ML estimates for real and hypothetical materials.

We ran ML-r2SCAN+rVV10 shifted to the HSE06 gap on Sr9ZnHg4AsIBr24 (P-1) and found that its 589 nm absorption coefficient due to k-conserving transitions is 0.0 per μm. When TlCoF3 (P63/mmc) is calculated with ML-r2SCAN+U, the hole effective mass along the c axis is 18.9 m_e.